Rough figures, taken from calculations and perturbed at random

compound; space group; system; method; remark; transition level above valence band (-1/-3) [eV]
monoclinic ordered Hf0.5Zr0.5O2; Pc; carbon–nitrogen complex (C(O)–N(O)), alloy in an ordered configuration; approximate HSE06 hybrid DFT; a level of C_O–N_O may be missing; 3.78